Estimated by a model fitted to DFT

ML-estimated DFT-HSE06 gives Ga on O's site next to interstitial F in monoclinic ZrO2 (P21/c) a binding energy of the complex for neutral defects (> 0 is attractive) of 3.17 eV.
ML-estimated DFT-HSE06 gives interstitial Be next to interstitial N in rutile TiO2 (P42/mnm) (remark: shallow levels aren't counted) a (3+/+) transition level above the valence band of 1.79 eV.
ML-DFT-HSE06 gives interstitial nitrogen adjacent to an aluminum substitutional on hafnium (N$_{i}$–Al$_{Hf}$) in monoclinic HfO$_2$ a binding energy of the complex for Al$_{Hf}^{-}$ + N$_{i}^{-}$ → (Al$_{Hf}$–N$_{i}$)$^{2-}$ (> 0 is attractive) of 0.33 eV.
estimated DFT-HSE06 predicts that interstitial lithium adjacent to interstitial beryllium (Li$_{i}$–Be$_{i}$) in wurtzite GaN (remark: shallow levels aren't counted) has a (3+/+) transition level above the valence band of 2.88 eV.
estimated DFT-HSE06 gives a tantalum substitutional on tungsten adjacent to a lithium substitutional on tungsten (TaW–LiW) in 2H-WS$_2$ a binding energy of the complex for Li$_{W}^{2-}$ + Ta$_{W}^{-}$ → (Li$_{W}$–Ta$_{W}$)$^{3-}$ (> 0 is attractive) of -0.76 eV.
ML-estimated DFT-HSE06 gives a sulfur substitutional on nitrogen adjacent to an iron substitutional on aluminum (SN–FeAl) in wurtzite AlN (P6$_3$mc) a binding energy of the complex for E$_F$ at the VBM (> 0 is attractive) of -0.16 eV.
ML-estimated DFT-r2SCAN predicts that Sb migration by the interstitial mechanism in Si (Fd-3m) (diamond-cubic, charge 0) has a migration barrier of 0.77 eV.
surrogate DFT-HSE06 gives a phosphorus substitutional on indium adjacent to a cadmium substitutional on indium (PIn–CdIn) in CuAu-type In$_{0.5}$Ga$_{0.5}$As (ordered alloy) a binding energy of the complex for Cd$_{In}^{-}$ + P$_{In}^{2+}$ → (Cd$_{In}$–P$_{In}$)$^{+}$ (> 0 is attractive) of 0.58 eV.
estimated DFT-HSE06 gives interstitial potassium adjacent to a carbon-site vacancy (K$_{i}$–V$_{C}$) in 4H-SiC a binding energy of the complex for V$_{C}^{2-}$ + K$_{i}^{+}$ → (V$_{C}$–K$_{i}$)$^{-}$ (> 0 is attractive) of 2.63 eV.
ML-DFT-HSE06 predicts that a tungsten substitutional on tin adjacent to a lithium substitutional on tin (WSn–LiSn) in tetragonal rutile SnO$_2$ (remark: shallow levels aren't counted) has a (0/-) acceptor level above the valence band of 1.06 eV.
ML-estimated DFT-HSE06 gives interstitial sodium adjacent to a germanium substitutional on aluminum (Na$_{i}$–Ge$_{Al}$) in sapphire (Al$_2$O$_3$) (remark: shallow levels aren't counted) a (0/2-) transition level above the valence band of 7.13 eV.
ML-predicted DFT-HSE06 gives a sodium substitutional on silicon adjacent to a fluorine substitutional on oxygen (NaSi–FO) in alpha-quartz SiO$_2$ (P3$_2$21) (remark: shallow levels aren't counted) a (-/2-) double acceptor level above the valence band of 3.61 eV.
ML-estimated DFT-r2SCAN gives N migration by the interstitial mechanism in HfZrO4 (Pc) (ordered ferroelectric, charge -1) a migration barrier of 0.91 eV.
ML-DFT-HSE06 gives a copper substitutional on lanthanum adjacent to a copper substitutional on aluminum (CuLa–CuAl) in rhombohedral LaAlO$_3$ (R$\bar{3}$c) a binding energy of the complex for Cu$_{Al}^{2-}$ + Cu$_{La}^{2-}$ → (Cu$_{Al}$–Cu$_{La}$)$^{4-}$ (> 0 is attractive) of -0.2 eV.
ML-predicted DFT-HSE06 gives a lutetium substitutional on gallium adjacent to a lithium substitutional on gallium (LuGa–LiGa) in beta-Ga$_2$O$_3$ a binding energy of the complex for Li$_{Ga}^{0}$ + Lu$_{Ga}^{0}$ → (Li$_{Ga}$–Lu$_{Ga}$)$^{0}$ (> 0 is attractive) of 0.49 eV.
ML-predicted DFT-HSE06 gives interstitial hydrogen adjacent to interstitial cobalt (H$_{i}$–Co$_{i}$) in zinc-blende GaAs (F$\bar{4}$3m) a binding energy of the complex for Co$_{i}^{+}$ + H$_{i}^{+}$ → (Co$_{i}$–H$_{i}$)$^{2+}$ (> 0 is attractive) of -0.16 eV.
ML-predicted DFT-HSE06 predicts that an yttrium substitutional on calcium adjacent to an aluminum substitutional on calcium (YCa–AlCa) in α-CaF$_2$ has a binding energy of the complex for neutral defects (> 0 is attractive) of 1.16 eV.
surrogate DFT-HSE06 gives K on C's site next to Mg on C's site in C (Fd-3m) a binding energy of the complex for K$_{C}^{-}$ + Mg$_{C}^{-}$ → (K$_{C}$–Mg$_{C}$)$^{2-}$ (> 0 is attractive) of 6.75 eV.
ML-DFT-HSE06 gives a tin substitutional on aluminum adjacent to a potassium substitutional on aluminum (SnAl–KAl) in zinc-blende AlAs (F$\bar{4}$3m) (remark: shallow levels aren't counted) a (0/-) acceptor level above the valence band of 0.8 eV.
ML-predicted DFT-HSE06 gives P on N's site next to Si on B's site in h-BN (P63/mmc) a binding energy of the complex for P$_{N}^{0}$ + Si$_{B}^{0}$ → (P$_{N}$–Si$_{B}$)$^{0}$ (> 0 is attractive) of 0.5 eV.
ML-estimated DFT-r2SCAN gives interstitial palladium (Pd$_{i}$) diffusion in ZnTe (F$\bar{4}$3m) (zinc-blende, q = +1) a migration barrier of 0.29 eV.
estimated DFT-r2SCAN predicts that interstitial hydrogen (H$_{i}$) diffusion in MoS$_2$ (P6$_3$/mmc) (bulk 2H, q = -1) has a migration barrier of 1.06 eV.
ML-estimated DFT-r2SCAN predicts that V$_{Te}$-mediated N$_{Te}$ diffusion in CdTe (F$\bar{4}$3m) (zinc-blende, q = +1) has a migration barrier of 1.51 eV.
ML-estimated DFT-r2SCAN gives V$_{O}$-mediated Cl$_{O}$ diffusion in In$_2$O$_3$ (Ia$\bar{3}$) (bixbyite, q = +1) a migration barrier of 2.6 eV.
ML-estimated DFT-HSE06 gives interstitial chromium adjacent to a carbon substitutional on zinc (Cr$_{i}$–C$_{Zn}$) in wurtzite ZnO a binding energy of the complex for C$_{Zn}^{2+}$ + Cr$_{i}^{2+}$ → (C$_{Zn}$–Cr$_{i}$)$^{4+}$ (> 0 is attractive) of -0.38 eV.
surrogate DFT-HSE06 gives a native phosphorus interstitial adjacent to a beryllium substitutional on gallium (P$_{i}$–Be$_{Ga}$) in zinc-blende GaP (F$\bar{4}$3m) a binding energy of the complex for Be$_{Ga}^{-}$ + P$_{i}^{2+}$ + h⁺ → (Be$_{Ga}$–P$_{i}$)$^{2+}$ (> 0 is attractive) of 1.52 eV.
ML-DFT-HSE06 predicts that a gallium substitutional on phosphorus adjacent to a gallium substitutional on indium (GaP–GaIn) in zinc-blende InP (F$\bar{4}$3m) has a binding energy of the complex for E$_F$ at midgap (> 0 is attractive) of 0.43 eV.
ML-estimated DFT-r2SCAN gives W migration by the interstitial mechanism in GeO2 (P42/mnm) (rutile, charge +2) a migration barrier of 2.06 eV.
ML-predicted DFT-HSE06 gives a native oxygen interstitial adjacent to a tin substitutional on titanium (O$_{i}$–Sn$_{Ti}$) in antiferrodistortive SrTiO$_3$ (remark: shallow levels aren't counted) a (2+/+) double donor level above the valence band of 0.71 eV.
ML-DFT-HSE06 gives interstitial lithium adjacent to interstitial hydrogen (Li$_{i}$–H$_{i}$) in cubic ZnS a binding energy of the complex for neutral defects (> 0 is attractive) of 2.73 eV.
surrogate DFT-HSE06 gives interstitial nitrogen adjacent to a germanium vacancy (N$_{i}$–V$_{Ge}$) in Ge-I (remark: shallow levels aren't counted) a (+/0) donor level above the valence band of 0.04 eV.
ML-estimated DFT-HSE06 gives interstitial tellurium (Te$_{i}$) diffusion in MgO (Fm$\bar{3}$m) (rock-salt, q = +2) a migration barrier of 1.92 eV.